Estimated by a model fitted to DFT

formula, symmetry, case, method, result
CuAu-I ordered InGaAs2, P-4m2, "single Be atom replacing Ga next to Sc occupying one In site, an ordered alloy", ML-HSE06, equilibrium binding energy at the valence band's top -0.04 eV
4H-SiC, P63mc, nearest-neighbor pair of a Se_C substitution and C replacing a Si atom, ML-estimated HSE06, pair binding energy at total charge +1 1.82 eV